- MnYb2Sr2H8 (R-3m, no. 166): ML-HSE06 estimated band gap 1.62 eV
- Li2HfGe3N6 (P-6m2, no. 187): ML-r2SCANh electronic permittivity 5.37
- LaRh3 on Ge(001): ML-r2SCAN interface energy -0.61 J/m²
- Cu3Au (111) coating on Ta3N5 (110) (pseudobrookite structure): ML-r2SCAN+rVV10 (remark: this method failed a lab check) work of separation 1.37 J/m²
- Na2FeAlO4 (P-3m1): ML-HSE06 electronic permittivity 3.51
- Si10Ni4Rh (I-43m, no. 217): ML-r2SCAN formation energy -0.30 eV/atom
- amorphous SiO2/HfO2 with an oxide layer of 75% Ga and 25% Na: ML-r2SCAN (remark: a learned potential made the glass; this method failed a lab check; the HfO2 is largely crystalline) threshold shift -0.476 V
- TlAgZn2As2S6 (I222), (101) surface: an ML model of the study of adsorption in HSE06+D4 (starting from r2SCAN+rVV10's structures) adsorption energy of O by HSE06+D4 1.68 eV